Properties predicted by machine learning for possibly hypothetical materials:

| crystal | space group | theory | maximum phonon wavenumber [1/cm] |
|---|---|---|---|
| Ba₃SnTe₄ | P4/mmm | ML-r²SCAN+rVV10 | 144 |
| La5V2O12 | C2 | ML-r²SCAN+U | 754 |
| Ti2ZrC3 | P-3m1 | ML-DFT-r2SCAN | 732 |
| Ba10CuB5N12 | P42/m | ML-r²SCAN+rVV10 | 1699 |
| NaPmSe₂ | R3̄m | ML-r²SCAN+rVV10 | 220 |
| Mg(OH)Cl (magnesium hydroxide chloride) | Pnma | ML-DFT-r2SCAN | 3768 |
| SrCo₂(AsO₄)₂ | R3̄ | ML-r²SCAN+U | 902 |
| Cs₂AgYBr₄Cl₂ | I4/mmm | ML-r²SCAN+rVV10 | 306 |
| LuHfTaO₆ | P4₂nm | ML-DFT-r2SCAN | 840 |
| BaFeSn(PO4)3 | R3c | ML-r²SCAN+U | 1224 |
| La₃AuSnSe₇ | P6₃ | ML-r²SCAN+rVV10 | 264 |
| Rb₃MnF₇ | P4/mbm | ML-r²SCAN+U | 662 |